Estimated by a model fitted to DFT

We ran ML-estimated HSE06 on Y on Hf's site next to interstitial Hf in monoclinic HfO2 (P21/c) (remark: shallow levels aren't counted) and found that its charge-state transition level (-1/-2) referenced to the VBM is 5.5 eV.